# ML estimates for possibly hypothetical materials (not first-principles results)

With ML-r²SCAN+rVV10 with HSE06 band edges, we obtain for nitrogen on the tellurium site in InGeTe3 in No. 148 (in the growth that favours it most) (remark: further charges may be stable) a ΔH_f (E_F = E_VBM + E_g/2) of 3.29 eV.